Values estimated by a neural network for possibly hypothetical materials (not simulated directly).

Compound & Functional & Valence band step from CaSb$_{2}$O$_{6}$ to MnF$_{2}$ [eV] \\
\hline
P42/mnm MnF2(100) on P-31m CaSb2O6(11-20) & ML-r2SCAN+rVV10 with HSE06 band edges & 1.8 \\